According to ML-DD-r2SCANH with spin-orbit coupling, HfP2O7 (P212121) has an estimated band gap of 9.63 eV.
At the ML-DFT (r2SCAN) level, SrCo2Si (P2/m) shows a plasma frequency of 3.43 eV.